Estimates for ideal, clean interfaces

film of titanium carbide (100) on RbLaSe2(10-14)
functional: ML-predicted r2SCAN+rVV10
remark: this method failed a lab check: work of separation
work per unit area to separate the interface into two free surfaces: 0.59 J m⁻²

film of MgPdF6(01-12) on barium tungstate (101)
functional: ML-predicted r2SCAN+rVV10
work per unit area to separate the interface into two free surfaces: 0.39 J m⁻²

P4/mmm TiAlN2(110) [rock salt (100)] on Pmmn Cu3Sn(001)
functional: ML-predicted r2SCAN+rVV10
work per unit area to separate the interface into two free surfaces: 1.13 J m⁻²

film of nickel(100) on silicon disulfide (110)
functional: ML-predicted r2SCAN+rVV10
remark: this method failed a lab check: work of separation
work per unit area to separate the interface into two free surfaces: 1.35 J m⁻²

film of CaAg(010) on RbSmS2(0001)
functional: ML-predicted r2SCAN+rVV10
remark: this method failed a lab check: work of separation
work per unit area to separate the interface into two free surfaces: 0.3 J m⁻²

film of YGe(001) on antimony(0001)
functional: ML-predicted r2SCAN+rVV10
work per unit area to separate the interface into two free surfaces: 0.82 J m⁻²

film of calcium(110) on cobalt monoboride (210)
functional: ML-predicted r2SCAN+rVV10
work per unit area to separate the interface into two free surfaces: 2.62 J m⁻²

film of iron platinum (001) on nickel monoboride (010)
functional: ML-predicted r2SCAN+rVV10
work per unit area to separate the interface into two free surfaces: 4.23 J m⁻²

Ru(0001) on SrMoO4(001) (scheelite structure)
functional: ML-predicted r2SCAN+rVV10
remark: this method failed a lab check: a work of adhesion's change between two substrates
reversible work per unit area to separate the interface into two free surfaces: 0.99 J m⁻²

Cmcm Ta3N5(110) on Fm-3m AgBr(100)
functional: ML-predicted r2SCAN+rVV10
work per unit area to separate the interface into two free surfaces: 0.67 J m⁻²

film of PrHg(110) on LiC(101)
functional: ML-predicted r2SCAN+rVV10
remark: this method failed a lab check: work of separation
work per unit area to separate the interface into two free surfaces: 0.86 J m⁻²

film of diniobium carbide (100) on Ba2HfS4(001)
functional: ML-predicted r2SCAN+rVV10
remark: this method failed a lab check: work of separation
work per unit area to separate the interface into two free surfaces: 1.95 J m⁻²